Estimated by a model fitted to DFT

| Formula | Symmetry | System | Theory | Binding energy (positive if they attract) (Si_Zn(+2) + Y_Zn(+1) → Si_Zn–Y_Zn(+3)) [eV] |
|---|---|---|---|---|
| wurtzite ZnO | P63mc | complex of a single Y atom replacing Zn and Si occupying one Zn site at nearest-neighbour separation | surrogate HSE06 | -0.87 |